Learned estimates of DFT results for materials that may not exist (not calculations)

AcMg3P3 in R-3 | ML-r2SCAN+rVV10 | shear modulus: 40.1 GPa
RbCu2VSe2S2 in Ama2 | ML-DFT-r2SCAN | shear modulus: 11.9 GPa
Pr5Hg3 in P4/mmm, no. 123 | ML-DFT-r2SCAN | shear modulus: 19.9 GPa
Ba3Cr2WO9 in P63/mmc | ML-DFT-r2SCAN | shear modulus: 86 GPa
Sc3Yb2IrBi3 in Amm2, no. 38 | ML-DFT-r2SCAN | shear modulus: 37.3 GPa
SrY3Co8As8 in P4/mmm, no. 123 | ML-DFT-r2SCAN | shear modulus: 59 GPa
CuMg2GaC4 in Pmn21, no. 31 | ML-r2SCAN+rVV10 | shear modulus: 59 GPa
Ra5Sb2O2 in P4/mmm, no. 123 | ML-DFT-r2SCAN | shear modulus: 17.4 GPa